Learned estimates of DFT results for real and hypothetical materials:

ML-DFT-r2SCAN gives amorphous Co70Si18Hf12 (remark: a learned potential made the glass) a ρ of 9.33 g/cc.

ML-r²SCAN+rVV10 gives amorphous germanium-silicon-tellurium (39 at.% Ge, 26 at.% Si and 35 at.% Te) (remark: a learned potential made the glass) a ΔEf of 0.12 eV atom⁻¹.

ML-DFT-r2SCAN predicts that OsNbO4 (I41md) has a bulk modulus K of 265 GPa.

ML-r²SCAN+U predicts that PbMn2O4 (#88) has an effective mass of holes of 2.87 m_0.

ML-DFT-r2SCAN predicts that Ba6Sr21Os3O34 (#160) has a bulk modulus K of 89 GPa.

ML-r²SCAN and r²SCAN+rVV10 predicts that AlZnGaSiRh2S9 (#1) has a total (electronic + ionic) dielectric constant of 10.1.

ML-DFT-r2SCAN predicts that Er3Ga3Bi2O12 (#8) (at 300 K) has an isotope-pure lattice thermal conductivity (LTC) of 2.40 W m⁻¹ K⁻¹.

ML-r²SCAN+rVV10 predicts that amorphous germanium-tellurium-sulfur (57 at.% Ge, 39 at.% Te and 4 at.% S) (remark: a learned potential made the glass) has a modulus of elasticity of 35.7 GPa.

ML-DFT-HSE06 predicts that Sr-site Ho in Sr2Zn2O2SeS (#156) (remark: further charges may be stable; 4f levels left out) has a (+/0) donor level above the valence band of 3.11 eV.

ML-r²SCAN+rVV10 predicts that 2L-ScI3 (remark: this method failed a lab check) has a work of adhesion of 0.188 J/m2.

ML-r²SCAN+U gives NaMo2O2Cl6 (#12) a plasma energy of 1.55 eV.

ML-r²SCAN+rVV10 gives the (10-1) surface plane of CsHf7Se14I7Cl14 (#2) an IP of 5.82 eV.